# Learned estimates of DFT results for possibly hypothetical materials

* CaCl2(010)/AlNbO4(001): ML-r²SCAN+rVV10 (remark: this method failed a lab check) ideal work of separation 0.47 J/m²
* Ca2Y3Ta3O14 (P42/nmc), neutral O vacancy, O-rich: ML-r²SCAN formation energy E_f 6.00 eV
* Fm-3m MgS(100) on Im-3 IrP3(110), fit 3: ML-r²SCAN+rVV10 (remark: this method failed a lab check) ideal work of separation 0.80 J/m²
* Zr4BeZn2Cu5Ge8Te12 (Pmm2), (001) facet: ML-RPBE hydrogen adsorption energy calculated with the RPBE functional 0.09 eV
* lithium yttrium bismuth sulfide Li2YBiS4 (P2/m): ML-r²SCAN high-frequency dielectric constant ε∞ (r2SCAN) 6.88
* amorphous Al0.79La0.15Hf0.06ON0.35: ML-r²SCAN+rVV10 (remark: a learned potential made the glass) Young's modulus (Y) 145 GPa
* Pt2CoGa intermetallic (I4/mmm): ML-r²SCAN modulus of rigidity (G) 81 GPa
* KHSiO3 (Cmce), (100) facet, from the bulk band edges: ML-r²SCAN ionization potential 5.81 eV
* barium strontium oxide Ba5SrO6 (C2/m), barium-site holmium (HoBa), Δμ at the growth limit of lowest defect ΔHf: ML-r²SCAN with HSE06 band edges (remark: further charges may be stable) formation energy (EF = Eg/2) -1.33 eV
* ErCrO4Cl (I222, #23), In at the Er position: ML-HSE (remark: further charges may be stable; 4f levels left out) transition level ε(0/-) measured from the VBM 2.72 eV
* IrAs (Pnma): ML-r²SCAN+rVV10 formation energy -0.20 eV/atom
* CoPt8 (I4/mmm), (100) surface: ML-r²SCAN surface energy per unit area 2.11 J/m²